Machine-learning estimates, not calculations

crystal  symmetry  case  functional  remark  result
α-alumina  No. 167  Si substitutional on Al neighboring a vanadium interstitial  ML-predicted HSE06 hybrid DFT  shallow levels aren't counted  charge-state transition level (+/0) referenced to the VBM 5.84 eV
SiGe, ordered as zinc blende (the real alloy is random)  -  nearest-neighbour configuration of S occupying one Ge site and S on the Ge sublattice  estimated HSE06  shallow levels aren't counted  transition level above valence band (+2/+1) 0.79 eV
tetragonal SrTiO3  -  complex of iron substituting for titanium and tantalum replacing a titanium atom  estimated HSE06  shallow levels aren't counted  +2/+1 level, VBM-referenced 0.81 eV
α-quartz GeO2  P3121  Na_i interstitial beside P substituting for Ge  ML-HSE06  -  pair binding energy at total charge 0 1.74 eV
β-Ga2O3  -  extra, interstitial Cu atom next to an extra, interstitial H atom  estimated HSE06  shallow levels aren't counted  location of ε(+2/0) above the valence band edge 3.6 eV
monoclinic HfO2  -  Cd_Hf-Sc_Hf complex  ML-HSE06  -  binding energy (positive if they attract) (Cd_Hf(-2) + Sc_Hf(-1) → Cd_Hf–Sc_Hf(-3)) -0.33 eV
monoclinic ZrO2  -  complex of As in place of one O atom and substitutional In on the Zr sublattice  ML-estimated HSE06  shallow levels aren't counted  ε(0/-2) − E_V 2.71 eV
zinc-blende GaP  -  nearest-neighbour pair of the La_Ga substitutional defect and a vacancy on the P sublattice  surrogate HSE06  shallow levels aren't counted  thermodynamic +1/-1 level above the valence band 1.13 eV
wurtzite AlN  -  interstitial C in the first coordination shell of an extra Cl atom between lattice sites  surrogate HSE06  -  stabilization energy of the pair in C_i(+2) + Cl_i(+1) → C_i–Cl_i(+3) -0.08 eV
LiTaO3  R3c  mobile interstitial Sr in the +2 charge state, rhombohedral  ML-predicted r2SCAN  -  diffusion barrier 1.99 eV
molybdenite (MoS2)  P63/mmc  Mg on Mo's site next to N on S's site  estimated HSE06  -  binding energy for all-neutral constituents 0.7 eV
BAs  -  +2 state of the Ru interstitial, zinc-blende  surrogate r2SCAN  -  hopping barrier for long-range diffusion 2.59 eV
orthorhombic Si2N2O  -  I_O-Ti_Si complex  ML-predicted HSE06  -  binding energy in the neutral charge state 2.67 eV
zinc-blende ZnTe  -  Re on the Zn sublattice immediately neighbouring Sr occupying one Zn site  ML-predicted HSE06  -  defect-pair binding energy for Re_Zn(-1) + Sr_Zn(0) → Re_Zn–Sr_Zn(-1) 0.08 eV
anatase TiO2  -  Y at a Ti site next to a Ni_i interstitial  estimated HSE06  -  charge-conserving binding energy for Y_Ti(-1) + Ni_i(0) → Y_Ti–Ni_i(-1) 0.15 eV
C  Fd-3m  first-neighbour pair formed by Cl occupying one C site and the N-on-C substitution  surrogate HSE06  shallow levels aren't counted  +2/+1 level, VBM-referenced 1.88 eV
Y2O3  -  Co_int with charge +3, bixbyite  estimated HSE06  -  migration barrier 1.71 eV
bixbyite In2O3  Ia-3  complex of silver at an indium site and fluorine at an oxygen site  estimated HSE06  shallow levels aren't counted  ε(+1/0) − E_V 0.75 eV
wurtzite ZnO  -  Ga_Zn substitutional defect and a single Li interstitial on neighbouring sites  surrogate HSE06  -  neutral-state association energy -0.56 eV
4H-SiC  -  Zn occupying one C site immediately neighbouring an extra F atom between lattice sites  ML-HSE06  -  complex binding energy with E_F at the valence band's top 1.42 eV
rutile SnO2  P42/mnm  substitutional La on the Sn site with C at a site normally held by O as its nearest neighbour  ML-predicted HSE06  shallow levels aren't counted  transition level above valence band (+5/+3) 1.73 eV
fluorite CaF2  -  interstitial Cu atom in the first coordination shell of the Ca interstitial  estimated HSE06  -  charge-conserving binding energy for Ca_i(+2) + Cu_i(-1) → Ca_i–Cu_i(+1) 1.96 eV
α-quartz SiO2  -  Ag_Si-F_i pair  estimated HSE06  shallow levels aren't counted  transition level above valence band (-3/-4) 5.04 eV
hafnon, HfSiO4  -  La on Hf's site next to P on Hf's site  ML-HSE06  -  stabilization energy of the pair in La_Hf(+1) + P_Hf(+1) → La_Hf–P_Hf(+2) 0.42 eV
InGaZnO4  P2/m  Ba_Ga-K_Zn pair, an ordered alloy  ML-HSE06  -  neutral-state association energy 1.05 eV
Hf0.5Zr0.5O2 in hafnia's polar orthorhombic form, with Hf and Zr in alternate (001) planes  -  Re_Hf-Sr_Hf complex  ML-estimated HSE06  -  binding energy with pair and constituents neutral 4.86 eV
zinc-blende BN  -  1NN complex of a single Hf atom replacing B with an extra C atom between lattice sites  estimated HSE06  -  binding energy of the neutral pair 3.18 eV
rhombohedral LaAlO3  -  Ge at a site normally held by Al immediately neighbouring the Hf-on-Al substitution  estimated HSE06  shallow levels aren't counted  energy of the +2/+1 transition below the conduction band bottom 0.53 eV
β-Si3N4  -  Zr on Si's site next to interstitial Cr  ML-HSE06  shallow levels aren't counted  position of the +3/+2 level above the VBM 0.16 eV
cubic Sc2O3  Ia-3  one Zn atom in place of a host Sc atom adjacent to Ga substituting for Sc  estimated HSE06  shallow levels aren't counted  +1/0 ionization level above the VBM 0.87 eV
ZnSe  -  In_Zn bound to a nearest-neighbour Zn vacancy in charge state -1, zinc-blende  ML-r2SCAN  -  diffusion barrier 1.49 eV
zinc-blende InP  F-43m  Mg on In's site next to interstitial Cu  surrogate HSE06  -  binding energy (positive if they attract) (Mg_In(-1) + Cu_i(+1) → Mg_In–Cu_i(0)) 0.48 eV